Output of a DFT surrogate for known or invented materials (not calculations):

When tetragonal Hf<sub>4</sub>TiSc<sub>5</sub> in P4/mmm, no. 123 is calculated with ML-DFT (r2SCAN), the cohesive energy with spin-orbit coupling is 4.8 eV/atom.

When tetragonal NiPdSb in P4/nmm, no. 129 is calculated with ML-DFT (r2SCAN), the reflectance (dip in reflectance) is 39 %.

We ran ML-DFT (r2SCAN) on tetragonal Ti<sub>2</sub>Fe<sub>2</sub>CoIrIn<sub>2</sub> in P-4m2, no. 115 and found that its transverse sound speed is 2.7 km/s.

When the neutral point defect V<sub>Fe</sub> in orthorhombic Hf<sub>2</sub>Fe<sub>2</sub>Co<sub>5</sub> in Fmmm, no. 69 (iron chemical potential at its upper limit) is calculated with ML-DFT (r2SCAN), the change of net moment is -2.7 μB.